Surrogate-model predictions

| Crystal | Space group | System | Functional | Result |
|---|---|---|---|---|
| zircon (ZrSiO4) | - | single Ni interstitial adjacent to the N-on-O substitution | ML-predicted HSE06 | complex binding energy, N_O(0) + Ni_i(+2) → N_O–Ni_i(+2) 1.04 eV |
| wurtzite GaN | - | complex of sodium on the gallium site and zinc on the gallium site | ML-HSE06 | binding energy with pair and constituents neutral 0.85 eV |
| zinc-blende Si0.5Ge0.5 | F-43m, no. 216 | pair made of the vanadium interstitial and the K interstitial, ordered alloy | ML-HSE | binding energy (positive if they attract) (Fermi level at mid-gap) 0.01 eV |
| cubic In2O3 | - | sulfur in place of one oxygen atom next to a Si_In substitution | surrogate HSE06 | binding energy (positive if they attract) (S_O(0) + Si_In(+1) → S_O–Si_In(+1)) 0.58 eV |
| diamond | - | Cl_C-Ge_C complex | ML-estimated HSE06 | pair binding energy (Cl_C(+2) + Ge_C(0) → Cl_C–Ge_C(+2)) 0.16 eV |
| wurtzite AlN | - | I_N-Fe_i pair | ML-predicted HSE06 | pair binding energy at total charge +3 -1.13 eV |
| m-HfO2 | - | nearest-neighbor pair of a Fe interstitial and an Al atom occupying a Hf site | estimated HSE06 | binding energy with pair and constituents neutral 3.86 eV |
| zinc-blende GaAs | - | Li replacing a Ga atom paired with Si in place of one Ga atom | surrogate HSE06 | binding energy, neutral complex from neutral partners 1.69 eV |
| hafnon (HfSiO4) | - | C on Hf's site next to a vacancy of O | ML-estimated HSE06 | defect-pair binding energy for C_Hf(-4) + v_O(0) → C_Hf–v_O(-4) 1.73 eV |
| rhombohedral perovskite LaAlO₃ | - | N atom occupying an O lattice site complexed with a vanadium interstitial defect | ML-predicted HSE | complex binding energy for N_O⁻ + vanadiumᵢ⁺ → (N_O-vanadiumᵢ)⁰ (positive = bound) 0.75 eV |
| α-Al2O3 | - | substitutional Fe on the Al site immediately neighbouring Zr at a site normally held by Al | ML-estimated HSE06 | energy released by the reaction Fe_Al(+1) + Zr_Al(+1) → Fe_Al–Zr_Al(+2) -0.17 eV |
| α-quartz SiO2 | P3221 | Te at a site normally held by O directly beside the C-on-Si substitution | ML-HSE06 | binding energy (positive if they attract) (between neutral defects) 1.73 eV |